Surrogate-model predictions

orthorhombic Si2N2O, I on O's site next to Nb on Si's site
functional: estimated HSE06
pair binding energy (I_O(+1) + Nb_Si(-1) → I_O–Nb_Si(0)): 1.99 eV

wurtzite GaN (space group P63mc), 1NN complex of Hf substituting for Ga with interstitial H
functional: ML-HSE06
pair binding energy (Hf_Ga(+1) + H_i(-1) → Hf_Ga–H_i(0)): 1.19 eV